# Machine-learning estimates for possibly hypothetical materials (not first-principles results)

[ML-r²SCANh] CdTaNF4 (C2/c): mean atomic volume = 15.2 Å^3/atom
[ML-HSE06] Be1 P1 Sb1 (P4_12_12): mean atomic volume = 21.5 Å^3/atom
[ML-r²SCAN] Ga1 Sc7 (Im-3m): mean atomic volume = 23.4 Å^3/atom
[ML-r²SCAN] Ru2 Zr1 (Ama2): mean atomic volume = 16.3 Å^3/atom
[ML-r²SCAN] Cu1 O4 Ru1 (P2_12_12): mean atomic volume = 10.08 Å^3/atom
[ML-r²SCAN] Al9 Ni2 Pd1 (P6/mmm): mean atomic volume = 15.3 Å^3/atom
[ML-r²SCAN] P5 Sc4 (P-1): mean atomic volume = 18.6 Å^3/atom
[ML-r²SCAN] Hf8Si (Cmcm): mean atomic volume = 21.2 Å^3/atom
[ML-r²SCAN+U] Mn1 O8 Ta4 (Cm): mean atomic volume = 12.1 Å^3/atom
[ML-r²SCAN] Cs1 Fe2 S2 (I4/mmm): mean atomic volume = 22.2 Å^3/atom
[ML-r²SCAN+rVV10] BaAs3 (Immm): mean atomic volume = 27.7 Å^3/atom
[ML-HSE06] MgTa2O6 (Pbcn): mean atomic volume = 11.3 Å^3/atom
[ML-r²SCAN+rVV10] Ni1 Pb1 Ru1 Sb1 (R3m): mean atomic volume = 19.2 Å^3/atom
[ML-r²SCAN] ZnInGaTe4 (I-4): mean atomic volume = 32.3 Å^3/atom
[ML-r²SCAN] Ca2AlPN4 (Fddd): mean atomic volume = 12.1 Å^3/atom
[ML-r²SCAN] Al2Mo3O12 (Pbcn): mean atomic volume = 15.0 Å^3/atom
[ML-HSE06] Ac3LaAu4S8 (Pmm2): mean atomic volume = 25.9 Å^3/atom
[ML-r²SCANh] Sr8Cu3TeSe5S2 (I4/mmm): mean atomic volume = 27.4 Å^3/atom
[ML-r²SCAN] Ta2Ni (I4/mmm): mean atomic volume = 15.5 Å^3/atom
[ML-r²SCAN] Fr2 Mg1 O2 (R-3m): mean atomic volume = 24.8 Å^3/atom
[ML-r²SCAN+rVV10] Ti2Co4Nb5 (P-1): mean atomic volume = 14.8 Å^3/atom
[ML-r²SCAN+U] Al2 La1 O6 Y1 (R32): mean atomic volume = 10.6 Å^3/atom
[ML-r²SCAN] Ba2HfGeO6 (Fm-3m): mean atomic volume = 13.1 Å^3/atom
[ML-r²SCAN] Al2 Ca1 Cu3 (Pnma): mean atomic volume = 16.4 Å^3/atom
[ML-r²SCAN+rVV10] Ce1 S1 Te3 Th1 (C2/c): mean atomic volume = 31.4 Å^3/atom
[ML-r²SCAN+U] F6 Ni1 Sn1 Zn1 (P312): mean atomic volume = 13.9 Å^3/atom
[ML-r²SCAN+rVV10] C14H8FLiN4 (P2/c): mean atomic volume = 9.99 Å^3/atom
[ML-r²SCAN] Ho4 Rh9 Sn12 Th1 (Cmc2_1): mean atomic volume = 20.7 Å^3/atom
[ML-PBEsol] C1 Ge1 Nb2 (P6_3/mmc): mean atomic volume = 14.0 Å^3/atom
[ML-r²SCAN] Al1 Sn1 (I4_1/amd): mean atomic volume = 22.9 Å^3/atom
[ML-HSE06] Ga1 In3 P4 (I-42m): mean atomic volume = 24.2 Å^3/atom
[ML-r²SCAN+rVV10] Al1 La1 S2 (R-3m): mean atomic volume = 22.9 Å^3/atom